* cubic Cs2MnNi(CN)6 in Fm-3m, #225: ML-r2SCAN meta-GGA VB1–VB2 splitting in the spin channel of the VBM 0.014 eV
* monoclinic Cu3V2Ga4O14 in C2/c, #15: ML-r2SCAN+U VB1–VB2 splitting in the spin channel of the VBM 0.004 eV
* Mg4Ni5Te3O18 in C2/c: ML-r2SCAN+U VB1–VB2 splitting in the spin channel of the VBM 0.009 eV
* hexagonal Sc2PaCrO8 in P6_3/m, #176: ML-r2SCAN meta-GGA VB1–VB2 splitting in the spin channel of the VBM 0.027 eV
* CuTi(AsO4)2 in P21/m: ML-r2SCAN meta-GGA VB1–VB2 splitting in the spin channel of the VBM 0.022 eV
* Li3Ca2Co4Te2O16 in Cm: ML-r2SCAN+U VB1–VB2 splitting in the spin channel of the VBM 0.106 eV
* cubic Sr4In3MoO12 in Im-3m, #229: ML-r2SCAN+U VB1–VB2 splitting in the spin channel of the VBM 0.011 eV
* monoclinic La2MnRhO6 in C2/m, #12: ML-r2SCAN+U VB1–VB2 splitting in the spin channel of the VBM 0.322 eV
* tetragonal GdSi17PN14O8 in I4_1/a, #88: ML-r2SCAN meta-GGA VB1–VB2 splitting in the spin channel of the VBM 0.021 eV
* rhombohedral CoHfF6 in R-3m, #166: ML-r2SCAN+U VB1–VB2 splitting in the spin channel of the VBM 0.003 eV
* CoS3O9 in Cc: ML-r2SCAN+U VB1–VB2 splitting in the spin channel of the VBM 0.006 eV
* monoclinic Na8Mn15Fe7PO32 in P2, #3: ML-r2SCAN+U VB1–VB2 splitting in the spin channel of the VBM 0.013 eV
* triclinic MoO(AsO4) in P-1, #2: ML-r2SCAN+U VB1–VB2 splitting in the spin channel of the VBM 0.084 eV
* tetragonal CeMgAsO in P4/nmm, #129: ML-r2SCAN meta-GGA VB1–VB2 splitting in the spin channel of the VBM 0.003 eV
* C22H30CuP4O14S2 in P-1: ML-r2SCAN+rVV10 VB1–VB2 splitting in the spin channel of the VBM 0.434 eV
* orthorhombic YCoO3 in Pnma, #62: ML-r2SCAN+U VB1–VB2 splitting in the spin channel of the VBM 0.000 eV
* orthorhombic Li2CoF4 in Pbam, #55: ML-r2SCAN+U VB1–VB2 splitting in the spin channel of the VBM 0.004 eV
* trigonal Ni10O9(OH)2 in P-3m1, #164: ML-r2SCAN+U VB1–VB2 splitting in the spin channel of the VBM 0.005 eV
* triclinic V6O5F19 in P1, #1: ML-r2SCAN+U+rVV10 VB1–VB2 splitting in the spin channel of the VBM 1.003 eV
* Mg2ZnCo2NiF12 in P-31c: ML-r2SCAN+U VB1–VB2 splitting in the spin channel of the VBM 0.002 eV
* triclinic MgIn2VO6 in P1, #1: ML-r2SCAN+U VB1–VB2 splitting in the spin channel of the VBM 1.382 eV
* monoclinic YCoW2O8 in P2, #3: ML-r2SCAN+U VB1–VB2 splitting in the spin channel of the VBM 0.086 eV
* tetragonal Sr3Co2O4S2 in I4/mmm, #139: ML-r2SCAN+U VB1–VB2 splitting in the spin channel of the VBM 0.010 eV
* rhombohedral K3Ho2Tl2CrO7 in R3, #146: ML-r2SCAN meta-GGA VB1–VB2 splitting in the spin channel of the VBM 0.073 eV